Learned estimates of DFT results for materials that may not exist (not simulated directly):

MgSr5O6 (C2/m, No. 12) / ML-r²SCAN+rVV10 and r²SCAN / h⁺ polaron eff. mass: 6.2 m0
Dy2CaTiO6 (P2_1/c, No. 14) / ML-r2SCAN / h⁺ polaron eff. mass: 7.2 m0
Si5MoS2O11 (C2/c, No. 15) / ML-r2SCAN / h⁺ polaron eff. mass: 13.3 m0
ordered SnSe0.5Te0.5 (P2_1/m, No. 11) / ML-r²SCAN+rVV10 and r²SCAN / h⁺ polaron eff. mass: 0.228 m0